Output of a DFT surrogate for possibly hypothetical materials.

amorphous Pt41Te23W18Ga18 oxide was studied in ML-r2SCAN+rVV10 (remark: a learned potential made the glass), where its energy of formation ΔEf equals -1.61 eV per atom. amorphous cobalt-silicon-nitrogen (86 at.% Co, 11 at.% Si and 3 at.% N) was studied in ML-DFT (r2SCAN) (remark: a learned potential made the glass), where its energy of formation ΔEf equals 0.03 eV per atom. amorphous Zn50La37B13 oxide was studied in ML-r2SCAN+rVV10 (remark: a learned potential made the glass), where its energy of formation ΔEf equals -2.60 eV per atom. Within ML-r2SCAN+rVV10, amorphous Ge12In5La43Se40 (remark: a learned potential made the glass) is found to have an energy of formation ΔEf of -1.57 eV per atom. amorphous Mo53Bi39Si8 oxide was studied in ML-r2SCAN+rVV10 (remark: a learned potential made the glass), where its energy of formation ΔEf equals -2.09 eV per atom. glassy (Al$_{2}$O$_{3}$)$_{0.25}$(ZnO)$_{0.437}$(SiO$_{2}$)$_{0.312}$ was studied in ML-r2SCAN+rVV10 (remark: a learned potential made the glass), where its energy of formation ΔEf equals -2.66 eV per atom. amorphous Bi71Y19Mg10 oxide was studied in ML-r2SCAN+rVV10 (remark: a learned potential made the glass), where its energy of formation ΔEf equals -1.89 eV per atom. Within ML-DFT (r2SCAN), amorphous nickel-bismuth-aluminum-tellurium (27 at.% Ni, 8 at.% Bi, 7 at.% Al and 58 at.% Te) (remark: a learned potential made the glass) is found to have an energy of formation ΔEf of -0.12 eV per atom. amorphous Si12Te45Se43 was studied in ML-r2SCAN+rVV10 (remark: a learned potential made the glass), where its energy of formation ΔEf equals -0.07 eV per atom. amorphous Hf/Ti-doped Al2O3 (12 cation % Hf and 8 cation % Ti) was studied in ML-r2SCAN+rVV10 (remark: a learned potential made the glass), where its energy of formation ΔEf equals -3.31 eV per atom. a-Ti24.8B15.8O31.5N27.9 was studied in ML-r2SCAN+rVV10 (remark: a learned potential made the glass), where its energy of formation ΔEf equals -2.11 eV per atom. Within ML-r2SCAN+rVV10, a-Ta12.6Sc12Hf8.6O66.8 (remark: a learned potential made the glass) is found to have an energy of formation ΔEf of -3.47 eV per atom. amorphous germanium-arsenic-sulfur (10 at.% Ge, 52 at.% As and 38 at.% S) was studied in ML-r2SCAN+rVV10 (remark: a learned potential made the glass), where its energy of formation ΔEf equals -0.04 eV per atom. Within ML-r2SCAN+rVV10, a-Sn13.8W8.4Zn7.8In3.7O66.3 (remark: a learned potential made the glass) is found to have an energy of formation ΔEf of -1.88 eV per atom. Within ML-r2SCAN+rVV10, amorphous tin-phosphorus-tellurium-selenium (14 at.% Sn, 12 at.% P, 4 at.% Te and 70 at.% Se) (remark: a learned potential made the glass) is found to have an energy of formation ΔEf of -0.11 eV per atom. Within ML-r2SCAN+rVV10, a-Ge12.7Sn11.6Al10.9O64.9 (remark: a learned potential made the glass) is found to have an energy of formation ΔEf of -2.10 eV per atom. a-In25.9Sn5.6Nb3.7Zr1.9O63 was studied in ML-r2SCAN+rVV10 (remark: a learned potential made the glass), where its energy of formation ΔEf equals -2.01 eV per atom. Within ML-r2SCAN+rVV10, a-Al22.6Lu16Si5.8O27.8N27.8 (remark: a learned potential made the glass) is found to have an energy of formation ΔEf of -2.38 eV per atom. Within ML-r2SCAN+rVV10, a-B22.9Ti12.4La2.3O62.5 (remark: a learned potential made the glass) is found to have an energy of formation ΔEf of -2.86 eV per atom. Within ML-r2SCAN+rVV10, a-Si17.7Ta13.4O68.9 (remark: a learned potential made the glass) is found to have an energy of formation ΔEf of -2.97 eV per atom. Within ML-r2SCAN+rVV10, a-Ga21.4Sn9.6Hf4.4Ge1.5O63.1 (remark: a learned potential made the glass) is found to have an energy of formation ΔEf of -2.14 eV per atom. amorphous Hf46Ta22Zr18La14 oxide was studied in ML-r2SCAN+rVV10 (remark: a learned potential made the glass), where its energy of formation ΔEf equals -3.59 eV per atom. amorphous iron-boron-nitrogen-hydrogen (33 at.% Fe, 46 at.% B, 10 at.% N and 11 at.% H, ρ = 2.162 g/cm³) was studied in ML-r2SCAN+rVV10 (remark: a learned potential made the glass), where its energy of formation ΔEf equals 0.08 eV per atom. Within ML-r2SCAN+rVV10, amorphous nickel-silicon-nitrogen (7 at.% Ni, 68 at.% Si and 25 at.% N, ρ = 2.488 g/cm³) (remark: a learned potential made the glass) is found to have an energy of formation ΔEf of -0.30 eV per atom.